amorphous Al78Ba14Ni8 oxynitride with 66% N by ML-r2SCAN with HSE06's shift (remark: a learned potential made the glass; this method failed a lab check) -> estimated Tauc gap 3.43 eV